Calculated results with some random noise added

| Crystal | Symmetry | System | Functional | Remark | Result |
|---|---|---|---|---|---|
| Hf0.5Zr0.5O2 in hafnia's polar orthorhombic form, with Hf and Zr in alternate (001) planes | - | C_O-La_Zr complex | approximate HSE06 | - | binding energy when E_F lies at the conduction band's bottom -0.81 eV |
| 4H-SiC | P63mc | single Si vacancy next to the B_Si substitutional defect | approximate HSE06 | B_Si–v_Si(+1) can rearrange into a lower defect; B_Si–v_Si(0) can rearrange into a lower defect; B_Si–v_Si can rearrange into a lower defect; at or just beyond a band edge in HSE06 | +1/0 charge-state transition energy above the VBM 0.13 eV |
| polar orthorhombic HfO2 | - | nearest-neighbor pair of tantalum substituting for hafnium and silicon substituting for hafnium | approximate HSE06 | the host may rearrange around Si_Hf–Ta_Hf(+3) | defect-pair binding energy for Si_Hf(+1) + Ta_Hf(+1) + h⁺ → Si_Hf–Ta_Hf(+3) 0.1 eV |
| GaN | P63mc | Sb migration by the interstitial mechanism, wurtzite, charge -1 | approximate r2SCAN | In r2SCAN a form with the displaced host atom further from the guest, or the host further rearranged, lies up to 0.3 eV below the lowest compact form | migration barrier (within the (0 0 1) plane) 2.32 eV |
| wurtzite ZnO | - | O vacancy next to a missing Zn atom | approximate HSE06 | - | charge-neutral pair binding energy 4.14 eV |
| monoclinic ZrO2 | - | substitutional F on the O sublattice beside a F atom occupying an O site | approximate HSE06 | - | pair binding energy (F_O(0) + F_O(0) → F_O–F_O(0)) 0.6 eV |
| wurtzite AlN | - | nearest-neighbour pair of the O-on-N substitution and N at an interstitial site | approximate HSE06 | O_N–N_i(+2) is lower with its parts further apart; the host may rearrange around O_N–N_i(+2) | binding energy (positive if they attract) (O_N(+1) + N_i(+1) → O_N–N_i(+2)) -1.14 eV |
| CuAu-type InGaAs2 | - | H at an interstitial site adjacent to C substituting for As, an ordered alloy | approximate HSE06 | - | binding energy evaluated at the valence band's top 1.87 eV |
| beta-Si3N4 | - | Al on Si's site next to interstitial O | approximate HSE06 | the host may rearrange around Al_Si–O_i(-3); the host may rearrange around O_i(-2) | charge-conserving binding energy for Al_Si(-1) + O_i(-2) → Al_Si–O_i(-3) -0.7 eV |
| α-quartz SiO2 | - | nearest-neighbor pair of S replacing an O atom and a C_Si substitution | approximate HSE06 | C_Si–S_O(-2) can rearrange into a lower defect; some electrons of C_Si–S_O(-2) may be the host's own; C_Si–S_O can rearrange into a lower defect; the host may rearrange around C_Si–S_O(-2) | E_C − ε(-1/-2) 0.21 eV |
| La2O3 | - | Ge on the La site paired with a La vacancy [-2], hexagonal | approximate r2SCAN | The lowest form's or the saddle's largest moves, in the smaller cell and then in HSE06, add up to over 0.8 Å, so HSE06's value is less sure | migration enthalpy (within the (0 0 1) plane) 2.63 eV |
| α-quartz GeO2 | P3121 | first-neighbour pair formed by the O vacancy and the P_Ge substitutional defect | approximate HSE06 | P_Ge–v_O(0) is lower with its parts further apart | energy gain upon P_Ge(+1) + v_O(0) + e⁻ → P_Ge–v_O(0) -0.2 eV |
| tetragonal SrTiO3 | - | Al occupying one Ti site paired with an empty Sr lattice site at nearest-neighbour distance | approximate HSE06 | sensitive to the host's soft mode; the perfect host can distort, which the reference lacks | binding energy for E_F pinned at the conduction band's bottom -0.29 eV |
| diamond cubic Si | Fd-3m | N on Si's site next to interstitial C | approximate HSE06 | - | 0/-1 ionization level above the VBM 0.7 eV |
| SiGe, ordered as zinc blende (the real alloy is random) | - | nearest-neighbour pair of P at a site normally held by Si and a single P atom replacing Ge | approximate HSE06 | P_Ge–P_Si can rearrange into a lower defect; P_Si(+1) can rearrange into a lower defect | binding energy (Fermi level at the conduction band's bottom) 0.64 eV |
| α-Al2O3 | - | Ca atom occupying an Al site paired with Zn substituting for Al | approximate HSE06 | - | transition level for 0/-1 relative to the VBM 1.71 eV |
| beta-Ga2O3 | - | S_O-Zn_Ga complex | approximate HSE06 | - | binding energy (positive if they attract) (S_O(0) + Zn_Ga(-1) → S_O–Zn_Ga(-1)) 0.54 eV |
| Y2O3 | - | Ta on interstitial sites in the +2 charge state, bixbyite, unpaired electrons: 3 | approximate r2SCAN | If the spin changes on the way, to 1 unpaired electrons, the barrier in r2SCAN could be as low as 2.12 eV; If the spin changes on the way, to 1 unpaired electrons, the barrier in HSE06 could be as low as 2.26 eV | migration barrier (in all three dimensions) 2.79 eV |
| ZnTe | F-43m | Cd hopping via vacancies, zinc-blende, on Zn's site, paired with a vacancy of Zn, charge -2 | approximate r2SCAN | - | migration energy (in all three dimensions) 1.3 eV |
| MoS2 | - | interstitial Zn, q = 0, bulk 2H | approximate r2SCAN | - | activation energy for migration (within the (0 0 1) plane) 0.95 eV |
| cuprite Cu2O | - | Cl_O substitutional defect paired with the Zn_Cu substitutional defect at nearest-neighbour distance | approximate HSE06 | - | position of the +1/0 level above the VBM -0.21 eV |
| TiO2 | - | mobile interstitial Ga carrying total charge +3, anatase | approximate HSE06 | - | migration enthalpy (in all three dimensions) 0.85 eV |
| rutile SnO2 | - | Ta on Sn's site next to a vacancy of Sn | approximate HSE06 | Ta_Sn–v_Sn(+1) can rearrange into a lower defect; the host may rearrange around Ta_Sn–v_Sn(+1); Ta_Sn–v_Sn can rearrange into a lower defect; v_Sn(0) can rearrange into a lower defect; the host may rearrange around v_Sn(0); v_Sn can rearrange into a lower defect | energy released by the reaction Ta_Sn(+1) + v_Sn(0) → Ta_Sn–v_Sn(+1) 1.7 eV |
| CaF2 | Fm-3m | one La atom in place of a host Ca atom adjacent to the V_Ca defect | approximate HSE06 | the host may rearrange around La_Ca–v_Ca(+2); a lower state of La_Ca–v_Ca(+2) may be missing; the host may rearrange around v_Ca(+1); a lower state of v_Ca(+1) may be missing | binding energy of the complex formed via La_Ca(+1) + v_Ca(+1) → La_Ca–v_Ca(+2) -0.26 eV |